Estimated by a model fitted to DFT

surrogate r2SCAN+rVV10 predicts that FeRh(110) (Pm-3m)/Zr5Te6(11-20) (P-3m1) has a W_sep of 2.21 J/m2.
surrogate r2SCAN+rVV10 gives LaAlO3(10-14) (R-3c)/TlI(010) (Cmcm) a W_sep of 0.49 J/m2.
surrogate r2SCAN+rVV10 gives Zr5Te4(100) (I4/m)/AlAs(110) (F-43m) (remark: this method failed a lab check: work of separation) a W_sep of 0.89 J/m2.
surrogate r2SCAN+rVV10 predicts that Mg2Si(110) (Fm-3m)/ZrO2(110) (Fm-3m) has a W_sep of 1.67 J/m2.
surrogate r2SCAN+rVV10 gives Ba(110) deposited on PtCoO2(11−20) (remark: this method has passed no lab check, and failed one on pairs that react) a W_sep of 2.52 J/m2.
surrogate r2SCAN+rVV10 predicts that Ni3N(0001) (P6322)/ZrTe2(0001) (P-3m1) has a W_sep of 1.54 J/m2.
surrogate r2SCAN+rVV10 predicts that Pb(001) on PtCoO2(01−12) (delafossite structure) (remark: this method has passed no lab check, and failed one on pairs that react) has a W_sep of 1.34 J/m2.
surrogate r2SCAN+rVV10 predicts that TmAu(110) (Pm-3m)/WSi2(110) (I4/mmm) has a W_sep of 3.01 J/m2.
surrogate r2SCAN+rVV10 gives AlF3(11-20) (R-3c)/P2O5(100) (Pnma) a W_sep of 0.65 J/m2.
surrogate r2SCAN+rVV10 predicts that Cu2SnTe3(010) (Imm2)/La2O2S(0001) (P-3m1) (remark: this method failed a lab check: work of separation) has a W_sep of 0.37 J/m2.
surrogate r2SCAN+rVV10 predicts that P-3m1 Sc2C(0001) on Fd-3m LiGa(111) has a W_sep of 1.61 J/m2.
surrogate r2SCAN+rVV10 gives Rh(111) (Fm-3m)/BaCu2S2(101) (Pnma) (remark: this method failed a lab check: work of separation) a W_sep of 2.1 J/m2.
surrogate r2SCAN+rVV10 predicts that YCu5(10-10) (P6/mmm)/YNi2(100) (Fd-3m) has a W_sep of 3 J/m2.
surrogate r2SCAN+rVV10 gives Ti5Si4(001) (P41212)/V3B2(100) (P4/mbm) a W_sep of 5.04 J/m2.
surrogate r2SCAN+rVV10 gives HoTl(110) (Pm-3m)/TlI(001) (Cmcm) (remark: this method failed a lab check: work of separation) a W_sep of 0.88 J/m2.
surrogate r2SCAN+rVV10 gives Sc3InN(110) (Pm-3m)/LiBr(110) (Fm-3m) (remark: this method failed a lab check: work of separation) a W_sep of 0.84 J/m2.
surrogate r2SCAN+rVV10 predicts that Pm-3m YAg(110) on Cmcm ZrSi2(001) has a W_sep of 2.65 J/m2.
surrogate r2SCAN+rVV10 predicts that Tc(10-10) (P63/mmc)/Th2N2Te(101) (I4/mmm) (remark: this method failed a lab check: work of separation) has a W_sep of 1.66 J/m2.
surrogate r2SCAN+rVV10 gives ScRh3(110) (Pm-3m)/KLaTe2(10-14) (R-3m) (remark: this method failed a lab check: work of separation) a W_sep of 1.65 J/m2.
surrogate r2SCAN+rVV10 predicts that TbTe(100) (Fm-3m)/TaAs(001) (I41md) has a W_sep of 1.84 J/m2.
surrogate r2SCAN+rVV10 gives PdCoO2(01-12) (R-3m)/Cu2GeTe3(010) (Imm2) a W_sep of 1.13 J/m2.
surrogate r2SCAN+rVV10 gives Pm-3m RuAl(110) on P-3m1 MgAl2C2(0001) (remark: this method failed a lab check: work of separation) a W_sep of 2.64 J/m2.
surrogate r2SCAN+rVV10 gives BiOCl(001) (P4/nmm)/ZnGa2Se4(001) (I-4) a W_sep of 0.52 J/m2.
surrogate r2SCAN+rVV10 predicts that Mo(110) (Im-3m)/NiAl(111) (Pm-3m) has a W_sep of 4.28 J/m2.